Surrogate-model predictions

According to ML-r2SCAN+rVV10, the orthorhombic Y₄C₅(100)/chalcopyrite magnesium germanium phosphide (100) interface (remark: this method failed a lab check: work of separation) has a work of separation (WoS) of 1.39 J/m^2.
At the ML-r2SCAN+rVV10 level, the tetragonal molybdenum dioxide (101)/orthorhombic iron diphosphide (001) interface (remark: this method failed a lab check: work of separation) shows a work of separation (WoS) of 2.6 J/m^2.
At the ML-r2SCAN+rVV10 level, the hexagonal zirconium(10-11)/hexagonal cadmium(0001) interface shows a work of separation (WoS) of 2.31 J/m^2.
At the ML-r2SCAN+rVV10 level, the rhombohedral bismuth(01-12)/orthorhombic copper germanide (001) interface shows a work of separation (WoS) of 1.28 J/m^2.
At the ML-r2SCAN+rVV10 level, the A15 trichromium silicide (110)/rhombohedral potassium lanthanum sulfide (10-14) interface (remark: this method failed a lab check: work of separation) shows a work of separation (WoS) of 1.68 J/m^2.
According to ML-r2SCAN+rVV10, the hexagonal ruthenium(10-11)/hexagonal rhenium(0001) interface has a work of separation (WoS) of 6.16 J/m^2.
At the ML-r2SCAN+rVV10 level, the β′-NbRu(101)/tetragonal molybdenum disilicide (001) interface shows a work of separation (WoS) of 4.5 J/m^2.
According to ML-r2SCAN+rVV10, the cubic titanium nitride (100)/cubic yttrium phosphide (100) interface has a work of separation (WoS) of 0.95 J/m^2.
At the ML-r2SCAN+rVV10 level, the orthorhombic Zr₃AlN(021)/orthorhombic BaAg₂(011) interface shows a work of separation (WoS) of 1.8 J/m^2.
At the ML-r2SCAN+rVV10 level, the tetragonal magnesium silicon arsenide (001)/NaCl-type lutetium nitride (100) interface shows a work of separation (WoS) of 0.55 J/m^2.
According to ML-r2SCAN+rVV10, the tetragonal TiGa₃(101)/tetragonal Ca₄As₂O(001) interface (remark: this method failed a lab check: work of separation) has a work of separation (WoS) of 1.22 J/m^2.
At the ML-r2SCAN+rVV10 level, the L12 ScRh₃(100)/hexagonal ruthenium(10-11) interface shows a work of separation (WoS) of 5.21 J/m^2.
According to ML-r2SCAN+rVV10, the tetragonal zirconium monosulfide (001)/cubic AuZn(100) interface has a work of separation (WoS) of 0.98 J/m^2.
According to ML-r2SCAN+rVV10, Sc(0001) on HfC(110) (rock salt structure) (remark: this method has passed no lab check, and failed one on pairs that react) has an interfacial cleavage energy of 4.59 J/m^2.
According to ML-r2SCAN+rVV10, the bismuth(0001)/B-terminated aluminium diboride-structured vanadium diboride (0001) interface (remark: this method has passed no lab check, and failed one on pairs that react) has an interfacial cleavage energy of 0.9 J/m^2.
At the ML-r2SCAN+rVV10 level, the face-centered cubic nickel(110)/cubic SrHg(110) interface shows a work of separation (WoS) of 2.57 J/m^2.
According to ML-r2SCAN+rVV10, the NaCl-type neodymium monotelluride (100)/C15 LuIr₂(110) interface has a work of separation (WoS) of 2.55 J/m^2.
At the ML-r2SCAN+rVV10 level, the ε-Cu₁₅Si₄(110)/hexagonal technetium(10-11) interface shows a work of separation (WoS) of 4.55 J/m^2.
According to ML-r2SCAN+rVV10, I-42m Ag2BaGeS4(110) on Cmcm CsCuO(110) has a work of separation (WoS) of 0.53 J/m^2.
At the ML-r2SCAN+rVV10 level, C2/m NbTe2(20-1) on R-3m Bi2Te2S(0001) (remark: this method failed a lab check: work of separation) shows a work of separation (WoS) of 0.28 J/m^2.
According to ML-r2SCAN+rVV10, F-43m CdS(110) on Cmcm BaPdS2(110) has a work of separation (WoS) of 0.59 J/m^2.
At the ML-r2SCAN+rVV10 level, the fcc copper(110)/rhombohedral neodymium aluminate (10-14) interface (remark: this method failed a lab check: work of separation) shows a work of separation (WoS) of 1.16 J/m^2.
According to ML-r2SCAN+rVV10, Ta(110) on Si3N4(0001) (β-silicon nitride structure) (remark: this method failed its lab check) has an interfacial cleavage energy of 3.6 J/m^2.
According to ML-r2SCAN+rVV10, the cubic TiW(100) [bcc (100)]/L12 VIr₃(111) interface has a work of separation (WoS) of 4.97 J/m^2.